At the ML-r2SCAN+rVV10 level, tetragonal BaZnSbBi (I4/mmm, No. 139) shows a shear modulus G of 23.6 GPa.

According to ML-r2SCAN+rVV10, tetragonal K₂SeBr₄(301) surface (I4/mmm, No. 139) has a surface formation energy of 0.20 J/m2.

According to ML-r2SCAN+rVV10 with HSE06 band edges, I-43d Bi4Ge3O12(100) on P43212 ZnP2(001) has a VBM of Bi₄Ge₃O₁₂ relative to ZnP₂ of -1.88 eV.

At the ML-r2SCAN+rVV10 level, a-Zn₀.₄₃Mg₀.₂₃Si₀.₁₇Ge₀.₁₇O₁.₃₄ (remark: a learned potential made the glass) shows an elastic modulus of 91 GPa.

According to ML-r2SCAN meta-GGA, monoclinic Ta₈Si₅ (C2/c, No. 15) has an intrinsic resistivity at 300 K of 86 micro-ohm cm.

According to ML-r2SCAN+rVV10, the orthorhombic YF₃(101)/trigonal CaZn₂P₂(0001) interface (remark: this method failed a lab check) has a W_sep of 0.54 J/m2.

According to ML-HSE06+SOC, the junction between In₀.₅Ga₀.₅As and In₀.₃₇₅Al₀.₆₂₅As₀.₄₃₇₅P₀.₅₆₂₅, coherently strained to (001)-oriented In₀.₃₇₅Al₀.₆₂₅As (remark: this method failed a lab check) has a VBM of In₀.₅Ga₀.₅As relative to In₀.₃₇₅Al₀.₆₂₅As₀.₄₃₇₅P₀.₅₆₂₅ of 0.50 eV.

At the ML-r2SCAN meta-GGA level, tetragonal SrCa₃Mg₄ (P4/mmm, No. 123) shows an estimated energy gap of 0.00 eV.

According to ML-r2SCAN meta-GGA, tetragonal Y₂HfIr₃(201) surface (P4/mmm, No. 123) has a WF of 3.38 eV.

At the ML-r2SCAN meta-GGA level, the K–α-Ga₂O₃(0001) interface shows an interfacial energy γ of -1.03 J/m2.

At the ML-r2SCAN meta-GGA level, triclinic K₃Be₉FeC₆N₆O₆ (P-1, No. 2) shows an average electron effective mass of 11.5 m_0.

According to ML-r2SCAN meta-GGA, V(O)× in trigonal Mn₃O (P312, No. 149) (O-rich limit) has a ΔEf of 4.01 eV.